Calculated results with some random noise added

Compound  Symmetry  System  Functional  Remark  Energy of the -3/-4 transition below the conduction band bottom [eV]
HfO2  Pca21  Si on Hf's site next to Ti on Hf's site  approximate HSE06  Si_Hf–Ti_Hf(-4) may not be converged  0.16